At the ML-r2SCAN level, a stack with a mixed oxide of germanium (50%) and gallium (50%) between amorphous SiO2 and amorphous HfO2 (remark: a learned potential made the glass; this method failed a lab check; the HfO2 is largely crystalline) shows a ΔVth of 0.061 V. According to ML-r2SCAN, FeRu3Si4 (R3) has a modulus of elasticity in shear of 123 GPa. At the ML-HSE06 with spin–orbit coupling level, In0.8125Ga0.1875As/In0.125Al0.875As0.125Sb0.875 on InAs(110) (remark: this method failed a lab check) shows a ΔEv (In0.8125Ga0.1875As relative to In0.125Al0.875As0.125Sb0.875) of -0.23 eV. At the ML-r2SCAN+U level, rhombohedral AuUO3 (R-3c) (at T = 300 K) shows a phonon thermal conductivity of the isotopically pure crystal of 4.3 W/mK. According to ML-HSE06 with spin–orbit coupling, the junction between In0.125Ga0.875N and Al0.5Ga0.5N, pseudomorphic on GaN(10−10) (remark: this method failed a lab check) has a ΔEc (Al0.5Ga0.5N relative to In0.125Ga0.875N) of 0.81 eV. At the ML-HSE06 on a learned potential's paths level, Y migration by the vacancy mechanism in Ca2YNbO6 (Pc) (charge: 2, path: the easiest) shows a migration energy barrier of 2.39 eV. According to ML-r2SCAN with HSE06 band edges, Li replacing Zn (LiZn) in cubic BeZn3Se4 (P-43m) (remark: further charges may be stable) has a (0/−) acceptor level above the valence band of 0.19 eV. At the ML-r2SCAN+rVV10 level, amorphous As6S94 (remark: a learned potential made the glass) shows a mass density ρm of 2.14 g cm⁻³. According to ML-r2SCAN+rVV10, Pd(001) on Pd2Si(11−21) (Fe2P structure) (remark: this method failed a lab check) has a work of separation W_sep of 3.72 J/m^2. According to ML-r2SCAN, a single Sn ↔ In site swap in cubic SnIn4S4 (Pa-3) (charge: 0) has an antisite pair formation energy (nearby sites) of 0.95 eV. At the ML-r2SCAN+rVV10 level, monolayer InSe on AuAl2(111) shows a work of separation without relaxation of 0.50 J/m^2. According to ML-r2SCAN with HSE06 band edges, Cr2AlC on 6H-SiC(0001) (remark: this method failed a lab check) has a ΦBn of 0.87 eV. According to ML-r2SCAN, trigonal Cd4O5H2 (01-12) (P-3m1) has a surface energy σ of 0.63 J/m^2. According to ML-HSE06 with spin–orbit coupling, InP/In0.125Ga0.875As on AlAs0.75Sb0.25(001) (remark: this method failed a lab check) has a ΔEc (In0.125Ga0.875As relative to InP) of -0.12 eV. According to ML-HSE06 with spin–orbit coupling, Al0.0625Ga0.9375P0.5Sb0.5/In0.1875Ga0.8125As0.875Sb0.125 on GaAs(110) (remark: this method failed a lab check) has a ΔEv (Al0.0625Ga0.9375P0.5Sb0.5 relative to In0.1875Ga0.8125As0.875Sb0.125) of 0.04 eV. According to ML-HSE06, trigonal GaZnAl3Sb5 (P3m1) has an estimated band-gap energy of 0.00 eV.